Output of a DFT surrogate for known or invented materials (not calculations):

Crystal, Symmetry, Theory, Young's modulus E [GPa]
YbLaAu2Cu2, P-3m1, ML-r2SCAN, 52